Estimates for ideal, clean interfaces

Crystal & Functional & Remark & Result \\
\hline
Pm-3m ThRh3(111) on R-3 CaPdF6(01-12) & ML-r²SCAN+rVV10 & this method failed a lab check: work of separation & interface separation energy 3.69 J m⁻² \\
film of MgAl$_{2}$O$_{4}$(110) on CaNb$_{2}$O$_{6}$(100) & ML-r²SCAN+rVV10 & - & interface separation energy 0.93 J m⁻² \\
film of SrPd$_{2}$(100) on Fe(110) & ML-r²SCAN+rVV10 & - & interface separation energy 2.64 J m⁻² \\
film of TiO$_{2}$(112) (I4$_{1}$/amd) on Ga$_{2}$AsP(001) [zincblende (100)] & ML-r²SCAN+rVV10 & - & interface separation energy 0.87 J m⁻² \\
film of Ti$_{4}$O$_{5}$(100) on GaAs(111)B & ML-r²SCAN+rVV10 & this method failed a lab check: work of separation & interface separation energy 2.07 J m⁻² \\
film of BaCu$_{2}$O$_{2}$(100) on WSe$_{2}$(0001) & ML-r²SCAN+rVV10 & - & interface separation energy 0.57 J m⁻² \\
Fm-3m Cs2PtCl6(110) on Pnma ScAlO3(100) & ML-r²SCAN+rVV10 & - & interface separation energy 0.45 J m⁻² \\
film of PtS$_{2}$(0001) on CdAs$_{2}$(100) & ML-r²SCAN+rVV10 & - & interface separation energy 0.55 J m⁻² \\
P-3m1 PtSe2(0001) on Pnma IrSi(101) & ML-r²SCAN+rVV10 & - & interface separation energy 0.77 J m⁻² \\
P4/mmm BaNb7O9(001) on Pm-3m Ti3InN(100) & ML-r²SCAN+rVV10 & - & interface separation energy 3.29 J m⁻² \\
film of PbS(100) on KSnAs(10$\bar{1}$0) & ML-r²SCAN+rVV10 & - & interface separation energy 0.56 J m⁻² \\
Fd-3m HfW2(100) on Cmc21 Ca3Ti2O7(100) & ML-r²SCAN+rVV10 & this method failed a lab check: work of separation & interface separation energy 2.33 J m⁻² \\
Pnma Ni3B(001) on P4/mmm FePd(001) & ML-r²SCAN+rVV10 & - & interface separation energy 5.04 J m⁻² \\
film of V$_{3}$S(100) on TmIn$_{3}$(100) & ML-r²SCAN+rVV10 & - & interface separation energy 2.85 J m⁻² \\
film of Na(111) on PaIr$_{3}$(110) & ML-r²SCAN+rVV10 & - & interface separation energy 2.14 J m⁻² \\
Ce(001) in contact with wurtzite-type AlN(11$\bar{2}$0) & ML-r²SCAN+rVV10 & this method failed its lab check & work of interfacial separation per unit area 2.17 J m⁻² \\
film of AlN(0001)B on NiCl$_{2}$(0001) & ML-r²SCAN+rVV10 & - & interface separation energy 0.5 J m⁻² \\
film of LaPd$_{3}$(111) on Pt$_{3}$Te$_{4}$(0001) & ML-r²SCAN+rVV10 & - & interface separation energy 1.55 J m⁻² \\
film of PtSn(10$\bar{1}$0) on CaWO$_{4}$(101) & ML-r²SCAN+rVV10 & this method failed a lab check: work of separation & interface separation energy 0.53 J m⁻² \\
film of Cu(110) on CaAg(010) & ML-r²SCAN+rVV10 & - & interface separation energy 2.11 J m⁻² \\
film of Y$_{2}$BiO$_{2}$(001) on VIr$_{3}$(111) & ML-r²SCAN+rVV10 & - & interface separation energy 3.28 J m⁻² \\
Fm-3m HfC(100) on Fm-3m Cs2PbCl6(100) & ML-r²SCAN+rVV10 & this method failed a lab check: work of separation & interface separation energy 0.31 J m⁻² \\
Fddd TiSi2(001) on Fm-3m ZrO2(111) & ML-r²SCAN+rVV10 & this method failed a lab check: work of separation & interface separation energy 1.37 J m⁻² \\
film of YbHg(100) on Cu$_{2}$SnTe$_{3}$(010) & ML-r²SCAN+rVV10 & - & interface separation energy 2.11 J m⁻² \\
film of Te$_{2}$O$_{5}$(001) on MgO$_{2}$H$_{2}$(0001) & ML-r²SCAN+rVV10 & - & interface separation energy 0.38 J m⁻² \\
film of HfMo$_{2}$(100) on ScB$_{2}$(11$\bar{2}$0) & ML-r²SCAN+rVV10 & - & interface separation energy 5.1 J m⁻² \\
CuAu(101) in contact with MnP-type PtSi(111) & ML-r²SCAN+rVV10 & this method has passed no lab check, and failed one on pairs that react & work of interfacial separation per unit area 2.26 J m⁻² \\
P6222 NbSi2(10-10) on C2/c Nb2O5(001) & ML-r²SCAN+rVV10 & this method failed a lab check: work of separation & interface separation energy 1.79 J m⁻² \\
film of Pd$_{3}$Sn(111) on LaRu$_{2}$(111) & ML-r²SCAN+rVV10 & - & interface separation energy 2.81 J m⁻² \\
film of CaI$_{2}$(0001) on rhombohedral BaTiO$_{3}$(11$\bar{2}$0) & ML-r²SCAN+rVV10 & - & interface separation energy 0.27 J m⁻² \\
film of Mn$_{2}$Au(110) on Co$_{2}$MnSi(211) & ML-r²SCAN+rVV10 & - & interface separation energy 3.34 J m⁻² \\
P63/m Si3N4(10-10) on R-3m Ba3As2O8(0001) & ML-r²SCAN+rVV10 & - & interface separation energy 1.77 J m⁻² \\